Estimated by a model fitted to DFT

Q: What does ML-HSE06 give for In at a site normally held by C and substitutional S on the C site side by side in 4H-SiC (remark: shallow levels aren't counted)?
A: The +3/+2 level relative to the VBM is 0.29 eV.

Q: What does ML-estimated HSE06 give for Li on Zn's site next to Sr on Zn's site in wurtzite ZnO (space group P63mc)?
A: The binding energy, neutral complex from neutral partners is 0.33 eV.